Surrogate-model predictions for known or invented materials:

Compound; Symmetry; System; Functional; Remark; Result
tetragonal Zn3SeS2; I-4m2; -; ML-r²SCAN; -; ΔE_f -0.92 eV per atom
SrTi0.25Hf0.75O3/Ba0.5Sr0.5Zr0.75Sn0.25O3 heterojunction, (001) orientation, at the in-plane lattice constant of BaHf0.5Ti0.5O3; -; -; an ML model of a dielectric-dependent hybrid+SOC; this method failed a lab check; valence band offset ΔE_v (positive if lower in Ba0.5Sr0.5Zr0.75Sn0.25O3) 0.28 eV
amorphous germanium-tellurium-selenium-sulfur (10 at.% Ge, 56 at.% Te, 27 at.% Se and 7 at.% S); -; -; ML-HSE06; a learned potential made the glass; estimated band gap (tail states excluded) 1.49 eV
Cs5NaLi3Br3Cl6; Cmcm; -; ML-r2SCAN+rVV10; -; effective mass of holes 4.4 m_0
zirconium-tungsten-boron metallic glass (46 at.% Zr, 18 at.% W and 36 at.% B); -; -; ML-r²SCAN; a learned potential made the glass; volumetric mass density 8.37 g/cm3
amorphous tantalum-antimony-tellurium-sulfur (25 at.% Ta, 28 at.% Sb, 13 at.% Te and 34 at.% S); -; -; ML-r2SCAN+rVV10; a learned potential made the glass; volumetric mass density 6.79 g/cm3
a-Hf20.3Ca19.5O60.2; -; -; ML-r2SCAN+rVV10; a learned potential made the glass; formation energy -3.53 eV per atom
rhombohedral Pd7GeSe16; R-3; -; ML-HSE06; -; estimated energy band gap 0.00 eV
monoclinic Sr2Zr3NiF18; Pc; -; ML-r²SCAN; -; effective mass of electrons 40 m_0
monoclinic Ti4MnPd; C2/m; (Pd_Mn + Mn_Pd) defect complex, charge: 0; ML-r²SCAN; -; ΔE for site exchange of a nearby atom pair 0.05 eV
FrNa4Se7O; P2/m; -; ML-r²SCAN; -; ΔE_f -0.92 eV per atom
Ga impurity in W at T = 750 K; -; -; ML-r²SCAN; -; grain-boundary segregation free energy ΔG_seg -0.99 eV
bilayer O2Se; -; -; ML-r2SCAN+rVV10; this method failed a lab check; separation work 0.334 J/m^2
orthorhombic CdSiN2; Cmc21; -; ML-HSEsol; -; high-frequency dielectric constant 5.18
NaTaO3; C2/c; -; ML-r²SCAN; -; high-frequency dielectric constant 3.19
monoclinic Ni2H2SrN5O2; P21/c; -; ML-r2SCAN+rVV10; -; effective mass of holes 4.8 m_0
monoclinic Sr2CePuO6; P21/c; -; ML-r2SCAN+U; -; ΔE_f -3.45 eV per atom
tetragonal Zn2ZrO4; P4122; zinc hopping between interstitial positions, ion charge: 2, path: the easiest; ML-r2SCAN on a learned potential's paths; -; migration barrier 0.34 eV
C (100) (Fd-3m)/Ba3As14 (010) (P21/c) heterojunction, lattice match 2; -; -; ML-r2SCAN+rVV10 with HSE06 band edges; -; valence band offset ΔE_v (positive if lower in Ba3As14) -0.49 eV
W(110) on CaTiO3(100) (orthorhombic perovskite structure); -; -; ML-r2SCAN+rVV10 with HSE06 band edges; -; Schottky barrier to the conduction band 0.08 eV
Y6NiPd3; P-3; (20-21) surface; ML-r²SCAN; -; E_ads(H) from r2SCAN -1.07 eV
monoclinic CaAlH5; P21/c; -; ML-r²SCAN; -; ΔE_f -0.36 eV per atom
YIr/β-Ga2O3 (100) Schottky junction; -; -; ML-r2SCAN with HSE06 band edges; this method failed a lab check; Schottky barrier to the conduction band 0.10 eV
monoclinic SiS2; P21/c; Br_{S} center; ML-HSE06; further charges may be stable; (+/0) CTL above the VBM 2.58 eV